CaMg2Mo in Immm, (110) surface / ML-r2SCAN meta-GGA / work function: 3.12 eV
cubic Au3Mg in #221, (111)-oriented surface / ML-r2SCAN meta-GGA / work function: 4.65 eV
tetragonal Pt3Zr5 in #140, (111)-oriented surface / ML-DFT (PBEsol) / work function: 3.76 eV
tetragonal GaNb2Ru3 in #123, (102)-oriented surface / ML-r2SCAN meta-GGA / work function: 4.35 eV